Estimated by a model fitted to DFT

Task: estimate the ML-HSE06 result for Mn at an interstitial site and Mg at a site normally held by Hf on neighbouring sites in baddeleyite-type HfO2.
Answer: binding energy (positive if they attract) (Mg_Hf(-2) + Mn_i(+2) → Mg_Hf–Mn_i(0)) 1.98 eV